Surrogate-model predictions

Within surrogate HSE, a nearest-neighbor Br_O–W_Hf pair in monoclinic HfO₂ [P2₁/c] is found to have an association energy ((Br_O–W_Hf) (q = -2) formed from Br_O (q = -1) + W_Hf (q = -1), positive if bound) of 1.45 eV. Within ML-HSE, Sr on Al's site next to Y on Al's site in wurtzite AlN [P63mc] is found to have an association energy (Fermi energy at the conduction band edge, positive if bound) of -0.04 eV. Within surrogate HSE, Si on Ga's site next to interstitial O in InGaZnO4 [P2/m] (an ordered alloy) is found to have an association energy (Fermi energy at the conduction band edge, positive if bound) of 0.98 eV. B on Si's site next to a vacancy of Si in α-quartz SiO2 [P3221] was studied in ML-predicted HSE, where its association energy ((B_Si–Va_Si) (q = -3) formed from B_Si (q = -1) + Va_Si (q = -2), positive if bound) equals -0.6 eV. Cd on Ga's site next to Y on Ga's site in wurtzite GaN [P63mc] was studied in estimated HSE, where its association energy ((Cd_Ga–Y_Ga) (q = -1) formed from Cd_Ga (q = -1) + Y_Ga (q = 0), positive if bound) equals 0.01 eV. A nearest-neighbor Hᵢ–Niᵢ pair in 4H-SiC was studied in estimated HSE, where its association energy ((Hᵢ–Niᵢ) (q = -1) formed from Hᵢ (q = -1) + Niᵢ (q = 0), positive if bound) equals 0.58 eV. Within surrogate HSE, a nearest-neighbor P_O–Niᵢ pair in monoclinic ZrO₂ is found to have an association energy (Fermi energy at mid-gap, positive if bound) of 0.95 eV. Within ML-predicted HSE, a nearest-neighbor As_Al–Mg_Al pair in α-Al₂O₃ is found to have an association energy ((As_Al–Mg_Al) (q = +1) formed from As_Al (q = +2) + Mg_Al (q = -1), positive if bound) of 1.03 eV.